Surrogate-model predictions

Calculations on a Na-on-Hf substitution neighboring a Sr-on-Hf substitution in monoclinic HfO$_{2}$ in P2$_{1}$/c with surrogate HSE06 yield an association energy for Na$_{Hf}^{0}$ + Sr$_{Hf}^{0}$ -> (Na$_{Hf}$-Sr$_{Hf}$)$^{0}$ (isolated defects minus complex) of 1.51 eV.